Estimated by a model fitted to DFT

| compound | space group | system | theory | remark | result |
|---|---|---|---|---|---|
| Hf0.5Zr0.5O2 in hafnia's polar orthorhombic form, with Hf and Zr in alternate (001) planes | - | W on the Hf sublattice directly beside the V_Hf defect | estimated HSE06 | - | pair binding energy (W_Hf(-4) + v_Hf(-4) → W_Hf–v_Hf(-8)) -1.42 eV |
| bixbyite In2O3 | - | As on In's site next to Cl on O's site | ML-predicted HSE06 | - | association energy for As_In(+2) + Cl_O(+1) → As_In–Cl_O(+3) -0.61 eV |
| SiC | P63mc | vacancy-assisted Re on C sites (with V_C) with charge 0, 4H | surrogate r2SCAN | - | migration enthalpy 4.35 eV |
| wurtzite AlN | - | Sr in place of one Al atom paired with an extra, interstitial N atom | surrogate HSE06 | - | energy gain upon Sr_Al(+1) + N_i(+1) → Sr_Al–N_i(+2) 1.61 eV |
| wurtzite BeO | - | Sr_Be-Ti_Be complex | ML-predicted HSE06 | - | binding energy associated with Sr_Be(0) + Ti_Be(-2) → Sr_Be–Ti_Be(-2) 1.01 eV |
| ZrO2 | - | interstitial Mo atoms carrying total charge +6, monoclinic | surrogate HSE06 | - | migration barrier 2.2 eV |
| monoclinic HfO2 | - | P_Hf-Zr_Hf complex | surrogate HSE06 | shallow levels aren't counted | thermodynamic charge transition level (+1/-1) from the valence band 4.04 eV |
| β-Si3N4 | - | In_Si-S_N complex | estimated HSE06 | shallow levels aren't counted | +1/0 charge-state transition energy above the VBM 0.19 eV |
| hexagonal La2O3 | P-3m1 | In_La-N_O pair | ML-estimated HSE06 | - | neutral complex dissociation energy 0.28 eV |
| α-quartz SiO2 | - | nearest-neighbor pair of barium replacing a silicon atom and a B_Si substitution | estimated HSE06 | - | binding energy (positive if they attract) (B_Si(0) + Ba_Si(+1) → B_Si–Ba_Si(+1)) 2.42 eV |
| silicon | - | Mg on Si moving with a neighbouring V_Si [-2] | estimated HSE06 | - | energy barrier for diffusion (excluding formation) 1.89 eV |
| α-SnO | P4/nmm | O atom occupying a Sn site paired with substitutional Sc on the Sn sublattice | surrogate HSE06 | - | binding energy associated with O_Sn(0) + Sc_Sn(+1) → O_Sn–Sc_Sn(+1) 0.5 eV |
| SiGe, ordered as zinc blende (the real alloy is random) | - | Cu in interstitial configuration in the -1 charge state | surrogate r2SCAN | - | energy barrier for diffusion (excluding formation) 0.65 eV |
| molybdenite (MoS2) | P63/mmc | Be substituting for Mo beside a B atom occupying a Mo site | ML-HSE06 | - | binding energy (positive if they attract) (B_Mo(0) + Be_Mo(0) → B_Mo–Be_Mo(0)) 0.99 eV |
| corundum (Al2O3) | - | Ge_Al substitutional defect next to W occupying one Al site | ML-estimated HSE06 | - | energy released by the reaction Ge_Al(+1) + W_Al(+3) → Ge_Al–W_Al(+4) -1.42 eV |
| wurtzite ZnO | - | complex of an interstitial Mn atom and Al at a site normally held by Zn at nearest-neighbour separation | surrogate HSE06 | - | binding energy (positive if they attract) (Fermi level at the valence band's top) -1.67 eV |